| Formula | Symmetry | Functional | Predicted energy gap [eV] |
|---|---|---|---|
| rhombohedral GaSbSi₂Te₆ | R3, No. 146 | ML-r2SCAN+rVV10 | 0.64 |
| FeSi35Co36 | P3m1 | ML-r2SCAN | 0.00 |
| Sr3Ni10Bi4P6O34 | P1 | ML-r2SCAN+U | 3.16 |
| monoclinic Mg₄Pt₄P₃ | C2/c, No. 15 | ML-r2SCAN | 0.00 |